Properties predicted by machine learning for known or invented materials (not first-principles results):

Formula	Space group	Functional	Elastic stiffness C44 [GPa]
Ni6Pt	C2/m	ML-DFT-r2SCAN	123.1
ZnZr2Ge	No. 123	ML-DFT-r2SCAN	79.7